Neural-network predictions for known or invented materials (not calculations).

Compound, Theory, Remark, Result
"germanium-silicon-arsenic-selenium glass (4 at.% Ge, 15 at.% Si, 49 at.% As and 32 at.% Se)", ML-HSE06, a learned potential made the glass, estimated Eg excluding tail states 2.02 eV
"arsenic-antimony-tellurium-sulfur glass (5 at.% As, 27 at.% Sb, 45 at.% Te and 23 at.% S)", ML-HSE06, a learned potential made the glass, estimated Eg excluding tail states 1.42 eV
amorphous As39Si7Se32Te22, ML-HSE06, a learned potential made the glass, estimated Eg excluding tail states 1.86 eV
Al21.8Si18.6O39.4N20.3 glass, ML-r²SCAN, a learned potential made the glass, estimated electronic band gap taking tail states into account 3.42 eV